Calculated results with some random noise added

Si, +2 state of Ge on interstitial sites, diamond-cubic | approximate HSE06 (remark: In r2SCAN, at the highest saddle, a mostly empty level lies below the host's valence edge, so the defect may not quite hold this charge there) | energy barrier for diffusion (excluding formation) (in all three dimensions): 1.56 eV